Properties predicted by machine learning for materials that may not exist.

Calculations on a P2/c LuTaO4(010)/R-3m LaCuO2(01-12) junction with ML-r2SCAN+rVV10 yield an interface dipole of 1.4 eV. With ML-r2SCAN+rVV10, we obtain for a Fm-3m VN(100)/P-3m1 Ho2O2Se(01-11) junction an interface dipole of 0.2 eV. Calculations on Pmmn RuB2(110) on Pnma GeSe(100) with ML-r2SCAN+rVV10 yield an interface dipole of 1.2 eV. Calculations on Fm-3m TbN(100) on I41/a BaWO4(001) with ML-r2SCAN+rVV10 yield an interface dipole of 0.0 eV. With ML-r2SCAN+rVV10, we obtain for a Fm-3m Ag(110)/F-43m ZnTe(100) junction an interface dipole of -0.5 eV. Calculations on F-43m ZnSe(110) on Fm-3m ZnSe(100) with ML-r2SCAN+rVV10 yield an interface dipole of 0.5 eV. Calculations on a Fm-3m CaO(100)/P-3m1 CaCd2Sb2(0001) junction with ML-r2SCAN+rVV10 yield an interface dipole of -1.6 eV. With ML-r2SCAN+rVV10, we obtain for a P6_3mc ZnS(0001)A [4H polytype]/P6_3/mmc SrCuAs(10-10) junction an interface dipole of 0.9 eV. With ML-r2SCAN+rVV10, we obtain for a Fd-3m Si(110)/R-3c Al2O3(01-12) junction, fit 2 an interface dipole of 1.8 eV. With ML-r2SCAN+rVV10, we obtain for a R-3 ZnPtF6(01-12)/R-3m GaGeTe(0001) junction an interface dipole of 1.8 eV. Calculations on R-3m CsICl2(01-12) on Cmc21 Si2N2O(110) with ML-r2SCAN+rVV10 yield an interface dipole of -0.3 eV. Calculations on a P4/mmm TiAl(110)/P-42_1m AgYTe2(100) junction with ML-r2SCAN+rVV10 yield an interface dipole of -1.0 eV.